Compound  Space group  System  Theory  Remark  Result
Ga0.1875In0.8125P/In0.0625Al0.5625Ga0.375As0.375Sb0.625 interface, pseudomorphic on InP(001)  -  -  ML-HSE06 + SOC  this method failed a lab check  CBM of In0.0625Al0.5625Ga0.375As0.375Sb0.625 relative to In0.8125Ga0.1875P 0.7 eV
MgHf3N2  P-4  -  ML-r²SCAN  -  formation energy from the elements -1.2 eV/atom
ordered InAs0.25P0.75  Amm2  H_i  ML-DD-RSH-CAM  further charges may be stable  donor level (0/+) above E_v 1.1 eV
Ti6Ba2O11N2  Cm  -  ML-HSE  -  electronic dielectric constant 5.3
ordered Hf0.25Zr0.75Al4.5In0.5  C2  -  ML-r²SCAN  -  plasma energy 4.0 eV
In12ScY3  P4/mmm  (1 1 4) face  ML-r²SCAN  -  work function 4.0 eV
Cd0.4375Zn0.5625Se/MgSe0.625S0.375 interface, pseudomorphic on AlP(001)  -  -  ML-HSE06 + SOC  this method failed a lab check  VBM of Zn0.5625Cd0.4375Se relative to MgS0.375Se0.625 1.1 eV
MoW12Sc7O48  P1  (1 0 0) face  ML-r²SCAN  -  surface energy 0.6 J/m2